Approximate values from a learned model for real and hypothetical materials (not first-principles results)

At the ML-r2SCAN level, the a-SiO2/a-HfO2 interface with Ba–Ta oxide interlayer (cation ratio 50:50) (remark: a learned potential made the glass; this method failed a lab check; the HfO2 is largely crystalline) shows a ΔVt of -0.784 V.
At the ML-HSE06 + spin-orbit coupling level, the Ga0.1875In0.8125As/Al0.3125In0.6875As heterojunction grown on GaAs(001) (remark: this method failed a lab check) shows a valence band lineup (In0.8125Ga0.1875As measured from In0.6875Al0.3125As) of 0.20 eV.
According to ML-r²SCAN+rVV10, orthorhombic FrRbTe in Pnma (remark: without LO-TO splitting) has a highest Γ-point phonon frequency of 107 cm⁻¹.
According to ML-r2SCAN, a-Y0.59Al0.33Si0.08Ox (remark: a learned potential made the glass) has a predicted E_gap (incl. tail states) of 4.24 eV.
According to ML-HSE06, monoclinic Ag3BeH5 in C2 has a predicted bandgap energy of 1.81 eV.
At the ML-r2SCAN level, a (001) slab of orthorhombic BaTl2 in Imma shows a surface energy γ of 0.51 J m-2.
According to ML-r2SCAN, KSbO(OH)4 in P4/m has a modulus of rigidity (G) of 21.4 GPa.
According to ML-r2SCAN, tetragonal HfN2Np in I41/amd has a formation enthalpy of -1.67 eV per atom.
According to ML-HSE06, Tl vacancy in TlAg47S24 in P3m1 (remark: further charges may be stable) has a trap level Et − Ev (0/−1) of 0.13 eV.
At the ML-r²SCAN with hybrid band edges level, amorphous Zr0.8Y0.2O1.9 on monolayer WS2 (remark: a learned potential made the glass; this method failed a lab check) shows a conduction band lineup (Zr0.8Y0.2O1.9 measured from WS2) of 1.82 eV.
At the ML-r²SCAN with HSE06 band edges level, ScP on BP(001) (remark: this method failed a lab check) shows a Schottky barrier height for electrons of 0.99 eV.
According to ML-r²SCAN with HSE06 band edges, Si(Re) in rhombohedral P3ReSi3 in R3m (remark: further charges may be stable) has a trap level Et − Ev (+1/0) of 0.34 eV.